ML-HSE06 + spin-orbit coupling gives an InAs<sub>1−x</sub>P<sub>x</sub> (x = 0.25)/InAs<sub>1−x</sub>Sb<sub>x</sub> (x = 0.1875) heterostructure (substrate: In<sub>0.0625</sub>Ga<sub>0.9375</sub>Sb(001)) (remark: this method failed a lab check) a conduction-band offset (second layer minus the first layer) of -0.08 eV.

ML-HSE06 + spin-orbit coupling gives an In<sub>x</sub>Ga<sub>1−x</sub>Sb (x = 0.1875)/Zn<sub>0.375</sub>Mg<sub>0.625</sub>Se<sub>0.375</sub>Te<sub>0.625</sub> heterostructure (substrate: AlSb(110)) (remark: this method failed a lab check) a conduction-band offset (second layer minus the first layer) of 0.47 eV.

ML-HSE06 + spin-orbit coupling gives an AlP/In<sub>x</sub>Ga<sub>1−x</sub>P (x = 0.625) heterostructure (substrate: AlAs<sub>0.25</sub>Sb<sub>0.75</sub>(001)) (remark: this method failed a lab check) a conduction-band offset (second layer minus the first layer) of 0.08 eV.

ML-HSE06 + spin-orbit coupling predicts that an In<sub>0.5</sub>Al<sub>0.0625</sub>Ga<sub>0.4375</sub>As/In<sub>x</sub>Al<sub>1−x</sub>As (x = 0.875) heterostructure (substrate: InP(001)) (remark: this method failed a lab check) has a conduction-band offset (second layer minus the first layer) of -0.07 eV.

ML-HSE06 + spin-orbit coupling gives a Zn<sub>0.5625</sub>Mg<sub>0.4375</sub>S<sub>0.8125</sub>Te<sub>0.1875</sub>/Ge heterostructure (substrate: GaAs(110)) (remark: this method failed a lab check) a conduction-band offset (second layer minus the first layer) of -0.20 eV.

ML-HSE06 + spin-orbit coupling predicts that a Si<sub>0.8125</sub>Ge<sub>0.0625</sub>Sn<sub>0.125</sub>/Si<sub>1−x</sub>Ge<sub>x</sub> (x = 0.15625) heterostructure (substrate: Si(110)) (remark: this method failed a lab check) has a conduction-band offset (second layer minus the first layer) of 0.27 eV.

ML-HSE06 + spin-orbit coupling predicts that a Si<sub>1−x</sub>Ge<sub>x</sub> (x = 0.65625)/Si<sub>1−x</sub>Ge<sub>x</sub> (x = 0.875) heterostructure (substrate: Si<sub>0.75</sub>Ge<sub>0.25</sub>(001)) (remark: this method failed a lab check) has a conduction-band offset (second layer minus the first layer) of 0.09 eV.

ML-HSE06 + spin-orbit coupling predicts that GaAs0.75Sb0.25/ZnSe0.75Te0.25 on In0.75Al0.25As(001) (remark: this method failed a lab check) has a conduction-band offset (second layer minus the first layer) of 0.45 eV.

ML-HSE06 + spin-orbit coupling predicts that Cd0.8125Mg0.1875S0.0625Te0.9375/CdTe on CdTe(001) (remark: this method failed a lab check) has a conduction-band offset (second layer minus the first layer) of -0.08 eV.

ML-HSE06 + spin-orbit coupling predicts that a Ge/Si<sub>1−x</sub>Ge<sub>x</sub> (x = 0.34375) heterostructure (substrate: Si<sub>0.25</sub>Ge<sub>0.75</sub>(001)) (remark: this method failed a lab check) has a conduction-band offset (second layer minus the first layer) of -0.45 eV.

ML-HSE06 + spin-orbit coupling gives an In<sub>0.1875</sub>Al<sub>0.0625</sub>Ga<sub>0.75</sub>As/AlAs<sub>1−x</sub>P<sub>x</sub> (x = 0.3125) heterostructure (substrate: Si<sub>0.25</sub>Ge<sub>0.75</sub>(001)) (remark: this method failed a lab check) a conduction-band offset (second layer minus the first layer) of 0.04 eV.

ML-HSE06 + spin-orbit coupling gives an In<sub>0.0625</sub>Al<sub>0.0625</sub>Ga<sub>0.875</sub>Sb/Al<sub>0.75</sub>Ga<sub>0.25</sub>As<sub>0.6875</sub>Sb<sub>0.3125</sub> heterostructure (substrate: AlAs<sub>0.25</sub>Sb<sub>0.75</sub>(001)) (remark: this method failed a lab check) a conduction-band offset (second layer minus the first layer) of 0.02 eV.